# Values estimated by a neural network (not calculations)

Formula  Space group  Method  Electron-phonon resistivity at 300 K [μΩ cm]
DyCu2In2  I4/mmm  ML-r²SCAN  14.1
Mn4BiAs2  P63/mmc  ML-r²SCAN  60
Zr5Si2As2  Cmce  ML-r²SCAN  62
AgRhIr2  Imm2  ML-PBEsol+SOC  11.8